Learned estimates of DFT results for real and hypothetical materials (not calculations):

RhSi$_2$P$_3$ (space group #44) / ML-r²SCAN (remark: without LO-TO splitting) / highest Γ-point phonon frequency 532 1/cm
AgZnF$_6$ (space group #35) / ML-r²SCAN (remark: without LO-TO splitting) / highest Γ-point phonon frequency 585 1/cm